A fitted model's guesses for materials that may not exist:

Calculations on substitutional F on the O site in HfZr₃O₈ [P1] (defect formation energy minimized over growth conditions) with ML-r²SCAN with HSE06 band edges (remark: further charges may be stable) yield a charge-state +1 formation energy (E_F at the VB maximum) of -4.29 eV. With ML-r²SCAN with HSE06 band edges, we obtain for interstitial Li in WO3 [P21/c] (in the growth that favours it most) (remark: further charges may be stable) a charge-state +1 formation energy (E_F at the VB maximum) of -2.68 eV. Calculations on P on Ag's site in Rb5AgP2 [Immm] (in the growth that favours it most) with ML-r²SCAN with HSE06 band edges (remark: further charges may be stable) yield a charge-state +1 formation energy (E_F at the VB maximum) of 0.22 eV. With ML-r²SCAN with HSE06 band edges, we obtain for substitutional Mn on the Mg site in Mg₃WN₄ [Pmn2₁] (defect formation energy minimized over growth conditions) (remark: further charges may be stable) a charge-state +1 formation energy (E_F at the VB maximum) of -0.88 eV. Calculations on Cl on Se's site in RaSrSe2 [R-3m] (in the growth that favours it most) with ML-r²SCAN+rVV10 with HSE06 band edges (remark: further charges may be stable) yield a charge-state +1 formation energy (E_F at the VB maximum) of -2.43 eV. With ML-r²SCAN with HSE06 band edges, we obtain for substitutional Cr on the Se site in LaGe₂AuSe₄O₁₅ [R3m] (defect formation energy minimized over growth conditions) (remark: further charges may be stable) a charge-state +1 formation energy (E_F at the VB maximum) of 0.89 eV. With ML-r²SCAN with HSE06 band edges, we obtain for substitutional Zr on the Gd site in Gd₂(SeO₃)₃ [Pnma] (defect formation energy minimized over growth conditions) (remark: further charges may be stable) a charge-state +1 formation energy (E_F at the VB maximum) of -1.00 eV. With ML-r²SCAN+rVV10 with HSE06 band edges, we obtain for substitutional Al on the Si site in Na₂ZnSiSe₃S [Pc] (defect formation energy minimized over growth conditions) (remark: further charges may be stable) a charge-state +1 formation energy (E_F at the VB maximum) of 0.82 eV. With ML-r²SCAN with HSE06 band edges, we obtain for substitutional Li on the Mg site in F₂MgSiSe₃S [Cm] (defect formation energy minimized over growth conditions) (remark: further charges may be stable) a charge-state +1 formation energy (E_F at the VB maximum) of 0.92 eV. With ML-r²SCAN+rVV10 with HSE06 band edges, we obtain for substitutional N on the Se site in CdSe [F-43m] (defect formation energy minimized over growth conditions) (remark: further charges may be stable) a charge-state +1 formation energy (E_F at the VB maximum) of 4.02 eV. With ML-r²SCAN with HSE06 band edges, we obtain for antisite Se on the Bi sublattice in Na₃Ga₂Bi₃Se₆S₃ [P-1] (defect formation energy minimized over growth conditions) (remark: further charges may be stable) a charge-state +1 formation energy (E_F at the VB maximum) of 0.36 eV. Calculations on substitutional F on the S site in CdS₂ [Pna2₁] (defect formation energy minimized over growth conditions) with ML-r²SCAN with HSE06 band edges (remark: further charges may be stable) yield a charge-state +1 formation energy (E_F at the VB maximum) of 0.81 eV. With ML-r²SCAN+rVV10 with HSE06 band edges, we obtain for substitutional Sr on the Ba site in Ba₇BTe₈ [R3] (defect formation energy minimized over growth conditions) (remark: further charges may be stable) a charge-state +1 formation energy (E_F at the VB maximum) of -0.05 eV. With ML-r²SCAN with HSE06 band edges, we obtain for substitutional Zn on the Cu site in CuBSeS [Cc] (defect formation energy minimized over growth conditions) (remark: further charges may be stable) a charge-state +1 formation energy (E_F at the VB maximum) of 0.40 eV. Calculations on substitutional C on the N site in Ga₂AlN₃ [Imm2] (defect formation energy minimized over growth conditions) with ML-r²SCAN with HSE06 band edges (remark: further charges may be stable) yield a charge-state +1 formation energy (E_F at the VB maximum) of 2.39 eV. Calculations on an Ir vacancy defect in In₇GeIrO₈ [F-43m] (defect formation energy minimized over growth conditions) with ML-r²SCAN with HSE06 band edges (remark: further charges may be stable) yield a charge-state +1 formation energy (E_F at the VB maximum) of 0.84 eV. Calculations on La on Sr's site in Sr3SiO [Pnma] (in the growth that favours it most) with ML-r²SCAN+rVV10 with HSE06 band edges (remark: further charges may be stable) yield a charge-state +1 formation energy (E_F at the VB maximum) of -0.28 eV. Calculations on substitutional La on the Sr site in beta-SrNH (defect formation energy minimized over growth conditions) with ML-r²SCAN with HSE06 band edges (remark: further charges may be stable) yield a charge-state +1 formation energy (E_F at the VB maximum) of -1.58 eV. Calculations on Pd on Zn's site in ZnIn2Se2S2 [P1] (in the growth that favours it most) with ML-r²SCAN+rVV10 with HSE06 band edges (remark: further charges may be stable) yield a charge-state +1 formation energy (E_F at the VB maximum) of 0.75 eV. With ML-r²SCAN+rVV10 with HSE06 band edges, we obtain for substitutional Y on the In site in Ca₂In₄As₃P [P3m1] (defect formation energy minimized over growth conditions) (remark: further charges may be stable) a charge-state +1 formation energy (E_F at the VB maximum) of 1.75 eV. Calculations on substitutional Si on the Bi site in Sr₂ZnBiP [P2₁/m] (defect formation energy minimized over growth conditions) with ML-r²SCAN+rVV10 with HSE06 band edges (remark: further charges may be stable) yield a charge-state +1 formation energy (E_F at the VB maximum) of 2.18 eV. With ML-r²SCAN with HSE06 band edges, we obtain for substitutional Pm on the Sr site in SrZnAsF [P4/nmm] (defect formation energy minimized over growth conditions) (remark: further charges may be stable) a charge-state +1 formation energy (E_F at the VB maximum) of -0.47 eV. With ML-r²SCAN with HSE06 band edges, we obtain for substitutional vanadium on the Mg site in Mg₅Se₄O [R3m] (defect formation energy minimized over growth conditions) (remark: further charges may be stable) a charge-state +1 formation energy (E_F at the VB maximum) of -0.51 eV. With ML-r²SCAN with HSE06 band edges, we obtain for substitutional F on the O site in MgBi₂N₂O₉ [Cmc2₁] (defect formation energy minimized over growth conditions) (remark: further charges may be stable) a charge-state +1 formation energy (E_F at the VB maximum) of -0.92 eV.